According to ML-r2SCAN+D4, CdAsBiSe (P-6m2) has a magnetic moment of 0.00 μB per atom.